Task: estimate the ML-HSE06 result for monoclinic La2 Li1 Na1 Te4 (P2/m, no. 10).
Answer: predicted band-gap energy (incl. SOC) 1.5 eV

Task: estimate the ML-r²SCAN+rVV10 result for orthorhombic C₃H₁₀N₂SeMg (Pbcm, no. 57).
Answer: predicted band-gap energy (incl. SOC) 4.1 eV

Task: estimate the ML-r²SCAN+U result for trigonal Bi1 O6 Tb1 W1 (P3̄1c, no. 163) (remark: 4f levels left out).
Answer: predicted band-gap energy (incl. SOC) 1.8 eV

Task: estimate the ML-r²SCAN result for rhombohedral Bi1 C2 Hf4 (R3̄m, no. 166).
Answer: predicted band-gap energy (incl. SOC) 0.0 eV